Machine-learning estimates, not calculations

m-hafnium oxide, N–N complex (N$_\text{O}$–N$_\text{O}$) | ML-estimated HSE06 | binding energy E$_b$ for N$_\text{O}^{-1}$ + N$_\text{O}^{+2}$ ⇌ (N$_\text{O}$-N$_\text{O}$)$^{+1}$ (positive means attraction): 2.34 eV